However they are worded, all statements below give machine-learned estimates of the named method's results, not calculations or measurements. Some random noise has been added.

For the W_i defect held at a single B4V defect in Si, ML-estimated HSE06 gives the neutral-interstitial binding energy as 3.54 eV.
Within the ML-estimated r2SCAN approximation, the interfacial dopant segregation energy for one B atom in place of a host Si atom sitting between the Os film and the Si(111) surface (remark: an idealized interface) takes the value -0.3 eV.
The short answer is that the ML-estimated HSE06 defect binding energy (pair and separate parts all uncharged, positive means bound) for Mn substituting for C directly beside an interstitial Ru atom in diamond is about 5.2 eV.
Checked the ML-estimated r2SCAN separation energy per unit area (after relaxation, impurity kept on the side that minimizes the energy) for Cd(0001) bonded to LaOBr(001) (matlockite structure) with Al at 0.12 monolayer coverage in between (remark: not checked against measurements) and got 0.1 J/m².
Our ML-estimated r2SCAN+rVV10 estimate of the relaxed film-substrate work of separation for a layer of Pb(001) on a substrate of TaN-ended ε-TaN-type TaN(11-21) with an amount of Si equivalent to 3/4 ML sandwiched between them (remark: this method has passed no lab check, and failed one on pairs that react) is 1.43 J/m2.
We report the ML-estimated r2SCAN interfacial segregation energy for interstitial Mo at the junction of Pt and Si(110) (remark: an idealized interface) as about -2.18 eV.
The ML-estimated HSE06 data give the binding energy (cost of moving the two defects far apart, all species neutral) for an interstitial Al atom directly beside the Se-on-O substitution in ZnO as about -0.3 eV.
Method: ML-estimated r2SCAN; property: segregation energy; structure: B on the Ge sublattice in the interfacial region of Zr5Ge3/Ge(111) (remark: an idealized interface); value: -0.66 eV.
What does ML-estimated HSE06 give for the pair binding energy (neutral charge states, negative if unbound) of N at a site normally held by Si adjacent to Br on the Ge sublattice in SiGe, ordered as zinc blende (the real alloy is random)? 2.8 eV.
The predicted neutral-pair binding energy (positive when the pair is more stable than its separate neutral parts) for an extra Au atom between lattice sites directly beside the Li interstitial in wurtzite ZnO, using ML-estimated HSE06, is 1.1 eV.
At the ML-estimated r2SCAN level, the dopant segregation energy (best interface site relative to the semiconductor interior, negative if the interface is preferred) for B on a host lattice site located at the Si(110)/PdSi (MnP type) boundary (remark: an idealized interface) is about -0.74 eV.
